- Ba2MgBr6 in Cmce: ML-r²SCAN (remark: without LO-TO splitting) highest optical phonon frequency at Γ 265 1/cm
- Ba₄TiV₂Ge₃O₁₇ in P1̄: ML-r²SCAN (remark: without LO-TO splitting) highest optical phonon frequency at Γ 924 1/cm
- SrZn₃(P₂O₇)₂ in P2₁/c: ML-r²SCAN (remark: without LO-TO splitting) highest optical phonon frequency at Γ 1218 1/cm
- NaScSnN₂ in P6₃mc: ML-r2SCAN+rVV10 (remark: without LO-TO splitting) highest optical phonon frequency at Γ 621 1/cm
- Cu₃Ni₄Ag₃Rh₃ in P1̄: ML-r²SCAN (remark: without LO-TO splitting) highest optical phonon frequency at Γ 269 1/cm
- Ca₂₃InPaW₇O₄₈ in P1̄: ML-r²SCAN (remark: without LO-TO splitting) highest optical phonon frequency at Γ 842 1/cm
- V5MnC6 in I41/amd: ML-r²SCAN (remark: without LO-TO splitting) highest optical phonon frequency at Γ 752 1/cm
- Bi₃PRuO₉ in Pmn2₁: ML-r2SCAN+rVV10 (remark: without LO-TO splitting) highest optical phonon frequency at Γ 1010 1/cm